Estimates from a network trained on simulations for known or invented materials (not simulated directly).

Ca3Fe2NbO9 (No. 164) by ML-r2SCAN+U → reflectance at the local minimum of the reflection spectrum 10.6 %
O4TaY (No. 33) by ML-HSEsol, of the electrons alone, at long wavelengths → birefringence magnitude 0.076